Machine-learning estimates, not calculations

surrogate HSE06 hybrid DFT predicts that Be in an interstitial position neighboring Fe in an interstitial position (Beᵢ–Feᵢ) in 2H-molybdenum disulfide (remark: shallow levels aren't counted) has an E(0/1+) - E_VBM of 1.33 eV. ML-estimated HSE06 hybrid DFT gives Hf on C's site next to Mg on C's site in C [Fd-3m] (remark: shallow levels aren't counted) an E(1+/2+) - E_VBM of 0.57 eV.